Estimated by a model fitted to DFT

Calculations on Ce(001) on NiGe(111) (MnP structure) with ML-estimated r²SCAN+rVV10 (remark: this method has passed no lab check, and failed one on pairs that react) yield a work of separation of 2.95 J/m². With ML-estimated r²SCAN+rVV10, we obtain for the cubic ScS(100)/hexagonal Zr5Si3(10-10) interface a work of separation of 1.93 J/m². Calculations on the cubic CeO2(111)/orthorhombic SrCaSi(100) interface with ML-estimated r²SCAN+rVV10 yield a work of separation of 1.27 J/m². With ML-estimated r²SCAN+rVV10, we obtain for the cubic Mo3Si(110)/hexagonal Ru(0001) interface a work of separation of 4.99 J/m². Calculations on the WC-type MoP(10-10)/hexagonal BN(0001) interface with ML-estimated r²SCAN+rVV10 (remark: this method failed a lab check: work of separation) yield a work of separation of 0.43 J/m². With ML-estimated r²SCAN+rVV10, we obtain for the hexagonal AgCoO2(10-10)/tetragonal Ca2ZnN2(001) interface a work of separation of 0.88 J/m². Calculations on P-3m1 PtSe2(0001) on F-43m BN(110) with ML-estimated r²SCAN+rVV10 (remark: this method failed a lab check: work of separation) yield a work of separation of 0.32 J/m². Calculations on I-43m Pd16S7(110) on F-43m YNiSb(110) with ML-estimated r²SCAN+rVV10 (remark: this method failed a lab check: work of separation) yield a work of separation of 2.82 J/m². Calculations on the hexagonal NiSb(10-11)/B2 YAg(110) interface with ML-estimated r²SCAN+rVV10 yield a work of separation of 2.69 J/m². With ML-estimated r²SCAN+rVV10, we obtain for Fm-3m Pt(111) on I222 Ag2BaSnSe4(001) (remark: this method failed a lab check: work of separation) a work of separation of 1.84 J/m². With ML-estimated r²SCAN+rVV10, we obtain for the cubic BaMoO3(110)/fcc Al(100) interface a work of separation of 1.69 J/m². With ML-estimated r²SCAN+rVV10, we obtain for Immm Nb3B4(001) on Fd-3m Si(110) (remark: this method failed a lab check: work of separation) a work of separation of 3.88 J/m². Calculations on P63/mmc PtSn(10-10) on Pnma Pt2Ge3(001) with ML-estimated r²SCAN+rVV10 yield a work of separation of 1.86 J/m². With ML-estimated r²SCAN+rVV10, we obtain for the cubic CuCl(100)/fluorite ThO2(110) interface a work of separation of 1.05 J/m². Calculations on the tetragonal TaP(101)/rhombohedral RbDyO2(0001) interface with ML-estimated r²SCAN+rVV10 (remark: this method failed a lab check: work of separation) yield a work of separation of 0.59 J/m². Calculations on Pm-3m ZrIr3(111) on R-3m Sb(0001) with ML-estimated r²SCAN+rVV10 yield a work of separation of 2.19 J/m². With ML-estimated r²SCAN+rVV10, we obtain for the hexagonal Cr2AlC(0001)/rock-salt ThP(100) interface a work of separation of 3.14 J/m². Calculations on the L21 Co2FeAl(111)/hexagonal Ti2GaC(0001) interface with ML-estimated r²SCAN+rVV10 yield a work of separation of 4.67 J/m². With ML-estimated r²SCAN+rVV10, we obtain for Pm-3m Ni3Si(111) on P42/mnm SnO2(101) (remark: this method failed a lab check: work of separation) a work of separation of 2.06 J/m². With ML-estimated r²SCAN+rVV10, we obtain for the cubic TiW(100) [bcc (100)]/cubic MgAu(100) interface a work of separation of 4 J/m². Calculations on the rhombohedral Pd20Te7(11-20)/orthorhombic Cr3C2(001) interface with ML-estimated r²SCAN+rVV10 yield a work of separation of 3.18 J/m². With ML-estimated r²SCAN+rVV10, we obtain for the cubic ScPd3(111)/trigonal TiSe2(0001) interface a work of separation of 1.55 J/m². Calculations on a Bi(0001)/LiYF4(112) (scheelite structure) stack with ML-estimated r²SCAN+rVV10 (remark: this method failed a lab check: a work of adhesion's change between two substrates) yield a work of separation of 0.22 J/m². Calculations on the bcc Nb(110)/orthorhombic Cu2GeTe3(101) interface with ML-estimated r²SCAN+rVV10 yield a work of separation of 2.69 J/m². With ML-estimated r²SCAN+rVV10, we obtain for the cubic SrPd2(100)/tetragonal MoO2(001) interface a work of separation of 1.9 J/m². With ML-estimated r²SCAN+rVV10, we obtain for the tetragonal BaO2(001)/rock-salt KI(100) interface a work of separation of 0.26 J/m². Calculations on Cmc21 BaZnF4(010) on Pnma SrH2(001) with ML-estimated r²SCAN+rVV10 yield a work of separation of 0.56 J/m². With ML-estimated r²SCAN+rVV10, we obtain for P3121 IrGe4(0001) on I41/amd NbBO4(100) (remark: this method failed a lab check: work of separation) a work of separation of 1.02 J/m². Calculations on the stannite Ag2ZnSnS4(001)/rhombohedral NaScO2(0001) interface with ML-estimated r²SCAN+rVV10 yield a work of separation of 1.21 J/m². Calculations on a Sr(001)/LaB6(111) (calcium hexaboride structure) stack with ML-estimated r²SCAN+rVV10 (remark: this method has passed no lab check, and failed one on pairs that react) yield a work of separation of 1.28 J/m². With ML-estimated r²SCAN+rVV10, we obtain for a Ce(111)/PbF2(110) (fluorite structure) stack (remark: this method failed a lab check: a work of adhesion's change between two substrates) a work of separation of 2.17 J/m². With ML-estimated r²SCAN+rVV10, we obtain for Pm-3m SrMg(110) on Cmcm ZrSi2(021) a work of separation of 1.85 J/m².